Estimates for ideal, clean interfaces

Compound & Functional & Work of separation [J/m²] \\
\hline
ε-Ni₃N(101̄1) deposited on trigonal Ag₂F(101̄0) & ML-r2SCAN+rVV10 & 2.6 \\